Approximate values: calculated results with some random noise added.

For a lithium–titanium defect pair (LiMg–TiMg) in periclase (MgO), we find the approximate HSE E$_b$ (energy cost of separating the pair) for neutral defects to be about 5.27 eV.
We report the approximate r²SCAN ΔE$_m$ for 3D migration for $\mathrm{Be_{i}}$ migration in zinc-blende BN (2+ charge state) as 2.2 eV.
Evaluating the peak energy of the highest guest-atom jump for diffusion of arsenic-site selenium via arsenic vacancies in zinc-blende GaAs (2- charge state) with approximate r²SCAN gives about 3.56 eV.
The migration energy in the (0 0 1) plane that approximate r²SCAN assigns to $\mathrm{P_{i}}$ migration in hexagonal BN (1- charge state) is about 1.27 eV.
The approximate dielectric-dependent hybrid with spin–orbit coupling barrier height for holes going from Sr$_{0.5}$Ca$_{0.5}$HfO$_3$ to LaSc$_{0.5}$In$_{0.5}$O$_3$ for Sr$_{0.5}$Ca$_{0.5}$HfO$_3$/LaSc$_{0.5}$In$_{0.5}$O$_3$, pseudomorphic on Sr$_{0.5}$Ca$_{0.5}$HfO$_3$(001) is about -0.67 eV.
This section concerns a tin–vacancy defect pair (SnGa–VGa) in beta-Ga$_2$O$_3$ (remark: Sn_Ga–v_Ga can rearrange into a lower defect), whose metastable trap level E$_t$ − E$_v$ (-/0) in approximate r²SCAN is about 0.63 eV.
For reference, the approximate r²SCAN+rVV10 with HSE06 band edges barrier height for holes going from BiOI to GaSe for a vertical GaSe/BiOI heterostructure of monolayers (remark: this method failed a lab check: barrier for holes) is -0.4 eV.
The table lists the approximate r²SCAN metastable trap level E$_t$ − E$_v$ (3-/2-) for an aluminum–carbon defect pair (AlSi–CO) in low quartz (SiO$_2$) (remark: Al_Si–C_O(-3) has rearranged away from the named sites; Al_Si–C_O(-3) may not be converged) as 5.34 eV.
The short answer is that the approximate HSE E$_b$ (energy cost of separating the pair) for neutral defects for a hydrogen–hydrogen defect pair ($\mathrm{H_{i}}$–$\mathrm{H_{i}}$) in CuAu-I ordered In$_{0.5}$Ga$_{0.5}$As (P$\bar{4}$m2, tetragonal, an ordered alloy) is about 1.6 eV.
Density functional theory with approximate HSE puts the trap level E$_t$ − E$_v$ (2+/3+) for a titanium–vacancy defect pair (TiZr–VO) in monoclinic ZrO$_2$ at about 0.69 eV.
For diffusion of nickel-site palladium via nickel vacancies in fcc Ni, the vacancy formation energy expected from approximate r²SCAN is 1.8 eV.
Approximate HSE predicts the metastable trap depth E$_c$ − E$_t$ (+/2+) for a vacancy of O next to interstitial H in cubic Y2O3 (Ia-3) (remark: the atom fills the vacancy) to be about 4.51 eV.
The predicted lowest energy found at a separation of 4.64 Å relative to the nearest-neighbor pair (charge state 0) for a hafnium–nitrogen defect pair (HfLa–NO) in hexagonal La$_2$O$_3$, using approximate r²SCAN, is 0.30 eV.
With the approximate r²SCAN (Ansatz, on VASP's structure, k points: 4, spin orbit: False) functional, the segregation energy E$_{seg}$ from the bulk for In for Si in plane 1 (site 1, with 3 Ti, 2 Ge and 1 Si as neighbours) at a contact of amorphous Ti0.62(Si,Ge)0.38 on Si0.5Ge0.5, sample 3 works out to -1.00 eV.
In this work, the trap depth E$_c$ − E$_t$ (+/2+) for a carbon–nitrogen defect pair ($\mathrm{C_{Ga}}$–$\mathrm{N_{i}}$) in wurtzite GaN (P6$_3$mc, hexagonal) at the approximate HSE level is about 2.05 eV.
We report the approximate HSE E$_b$ (energy cost of separating the pair) for n-type limit, E$_F$ = E$_c$ for a fluorine divacancy (VF–VF) in α-CaF$_2$ as about -0.56 eV.
When GaSb/AlGaSb (Al content 50%), pseudomorphic on GaSb(001) is treated with approximate HSE06 with spin–orbit coupling, the barrier height for holes going from GaSb to Al$_{0.5}$Ga$_{0.5}$Sb is about 0.1 eV.
